Rough figures, taken from calculations and perturbed at random

[approximate DFT-r2SCAN] GeO2 (P42/mnm), N migration by the interstitial mechanism, rutile, charge -1: three-dimensional migration energy = 2.03 eV
[approximate DFT-HSE06] β-Si3N4 (P63/m, no. 176), Pd_i diffusion, q = 0: barrier to migration in the [0 0 1] direction = 0.67 eV
[approximate DFT-HSE06] wurtzite GaN (P63mc, no. 186), nitrogen–gallium divacancy (v_N–v_Ga): association energy ((v_Ga-v_N)^{+} formed from v_Ga^{0} + v_N^{+}, positive if bound) = 2.22 eV
[approximate DFT-HSE06] hafnon (HfSiO4), hydrogen–aluminum defect pair (H_i–Al_Si): association energy ((Al_Si-H_i)^{0} formed from Al_Si^{-} + H_i^{+}, positive if bound) = 1.08 eV